Within ML-DFT-r2SCAN, orthorhombic Sn10Y2Yb3Ca5 in Amm2 is found to have a reflectance (450 nm) of 49.2 %.
Within ML-DFT-r2SCAN, orthorhombic Ti2NiGe in Pbam is found to have a reflectance (450 nm) of 48.6 %.
Sc9Al12NiSn2W3 in P-62m was studied in ML-DFT-r2SCAN, where its reflectance (450 nm) equals 51.1 %.
trigonal Pt2Sn22Fe9Zn2 in P-3m1 was studied in ML-DFT-r2SCAN, where its reflectance (450 nm) equals 60.7 %.
NaZnGe in Imm2 was studied in ML-DFT-r2SCAN, where its reflectance (450 nm) equals 54.9 %.
Within ML-DFT-r2SCAN, orthorhombic Zn4Zr2La in Immm is found to have a reflectance (450 nm) of 49.9 %.
Within ML-DFT-r2SCAN, tetragonal Ni3PdBa8 in P4/mmm is found to have a reflectance (450 nm) of 45.5 %.
CaAgGa in C2/m was studied in ML-DFT-r2SCAN, where its reflectance (450 nm) equals 60.7 %.